Estimated by a model fitted to DFT

ML-estimated r2SCAN+rVV10 run on P6422 TaSi2(10-10) on Pnma Sb2Se3(100) (remark: this method failed a lab check: work of separation) finished: work of separation W_sep = 1.62 J/m2
ML-estimated r2SCAN+rVV10 run on β′-TaRu(101) on cubic HfO2(111) (remark: this method failed a lab check: work of separation) finished: work of separation W_sep = 2.17 J/m2
ML-estimated r2SCAN+rVV10 run on cubic LaAlO3(110) on orthorhombic NdGaO3(100) finished: work of separation W_sep = 3.37 J/m2
ML-estimated r2SCAN+rVV10 run on AlB2-type YbSi2(11-21) on tetragonal Ti5Se4(100) finished: work of separation W_sep = 1.26 J/m2
ML-estimated r2SCAN+rVV10 run on B2 TbMg(110) on hexagonal YB2(10-10) finished: work of separation W_sep = 3.08 J/m2
ML-estimated r2SCAN+rVV10 run on trigonal BeF2(10-11) on tetragonal Na2HgO2(110) finished: work of separation W_sep = 1.31 J/m2
ML-estimated r2SCAN+rVV10 run on P-3m1 Ta2C(01-11) on P-4m2 AlInP2(112) [zincblende (110)] (remark: this method failed a lab check: work of separation) finished: work of separation W_sep = 2.29 J/m2
ML-estimated r2SCAN+rVV10 run on rhombohedral CsICl2(01-12) on orthorhombic BiInO3(010) finished: work of separation W_sep = 0.49 J/m2